Output of a DFT surrogate for materials that may not exist.

HfO2 covered by Ir3Ti, with 7 interfacial O atoms per nm²; ML-r2SCAN meta-GGA (remark: a learned potential made the glass); unrelaxed work of separation: 3.44 J/m²
amorphous Fe57Co24Hf13Si6; ML-r2SCAN meta-GGA (remark: a learned potential made the glass); density: 9.15 g/cm³
Sc2AgZn3 [Pmm2, no. 25]; ML-r2SCAN meta-GGA; estimated band gap: 0.00 eV
K3BiO [Pbam, no. 55]; ML-PBE0; estimated band gap: 1.86 eV
orthorhombic BiF3(100) grown on cubic HfO2(111); ML-r²SCAN+rVV10 with HSE06 band edges; valence offset (film less substrate): -1.33 eV
SrF2 [Pbcn], (110) surface; ML-r2SCAN meta-GGA; ionization energy: 7.36 eV
ZnGeAs2(0 0 1) [I-42d, no. 122], from the bulk band edges; ML-r2SCAN meta-GGA; ionization energy: 5.09 eV
ZnGa4As4S [R3m], Sr on Ga's site, in the growth that favours it most; ML-r²SCAN with HSE06 band edges (remark: further charges may be stable); formation energy with Fermi level in mid gap: 2.30 eV
ZrZn deposited on GaN(10-10); ML-r²SCAN with HSE06 band edges (remark: this method failed a lab check); electron barrier: 0.70 eV
C14Li11DyN2O11 [P-1, no. 2]; ML-r²SCAN+rVV10; hole mass: 10.3 m_e
AuSb2O6 [P2_1/c, no. 14]; ML-r2SCAN meta-GGA; formation energy: -1.08 eV per atom
junction between In0.25Ga0.75As0.25P0.75 and GaP0.0625As0.9375, (001) orientation, at the in-plane lattice constant of GaP; ML-HSE06 with spin–orbit coupling (remark: this method failed a lab check); electron barrier from the first layer into the second: 0.01 eV
Hf3Hg2C2(11-26) [R-3m, no. 166]; ML-BEEF-vdW, on RPBE's structures; adsorption energy of O by BEEF-vdW: -2.08 eV
In7Fe10Co7O32 [P-1, no. 2]; ML-r²SCAN+U and HSE06; electronic permittivity: 4.85
Ba2Sr6Hg4Se15S5 [Pnma], (101) surface, from the bulk band edges; ML-r²SCAN+rVV10; ionization energy: 5.07 eV
TaVS [P2_1/c, no. 14]; ML-r2SCAN meta-GGA; plasma frequency: 2.37 eV